Q: What does ML-r2SCAN+rVV10 give for tetragonal BaAl₂Te₄(100) with a hexagonal TaB₂(0001) overlayer (remark: this method failed a lab check)?
A: The ideal work of separation is 1.80 J/m2.

Q: What does ML-r²SCAN give for a (102)-oriented surface of Hg₃Be₄S₇ [C2]?
A: The ionization potential (IP) is 6.30 eV.

Q: What does ML-r²SCAN give for Co with Pt in solid solution (500 K)?
A: The intergranular segregation free energy is -0.31 eV.

Task: estimate the ML-r²SCAN result for GdAuTe₂ [P4̄2₁m] (remark: without LO-TO splitting).
Answer: highest Γ-point phonon frequency 150 cm^-1

Task: estimate the ML-r2SCAN+rVV10 result for CsLi₂Bi [P6₃/mmc].
Answer: hole effective mass 0.71 m_0

Task: estimate the ML-r2SCAN with HSE06 band edges result for a vanadium-on-scandium substitution in SrCuScSe₂S [Cmcm] (remark: further charges may be stable).
Answer: acceptor ionization energy (-/0) 0.91 eV

Task: estimate the ML-r2SCAN on a learned potential's paths result for vacancy-mediated boron self-diffusion in Mg₂Rh₅CrB₂ [P4/mbm] (path: the easiest).
Answer: activation barrier for hopping 2.43 eV

Task: estimate the ML-HSE06 result for Ge₅RhO₁₃ [P2₁/c].
Answer: static k value 19.2

Task: estimate the ML-r2SCAN+rVV10 with HSE06 band edges result for the Mg(0001)/ZrSiO₄(100) interface.
Answer: barrier height Φ_Bn 1.24 eV

Task: estimate the ML-r²SCAN result for a (011)-oriented surface of SnReSi [Pnma].
Answer: vacuum work function 4.47 eV

Q: What does ML-r2SCAN+rVV10 give for Rh(111) on Ta2C(01−12) (anti-CdI2 structure) (remark: this method failed a lab check)?
A: The ideal work of separation is 4.76 J/m2.

Q: What does ML-r²SCAN give for amorphous Y53Fe34Si13 oxide (remark: a learned potential made the glass)?
A: The static relative permittivity is 15.8.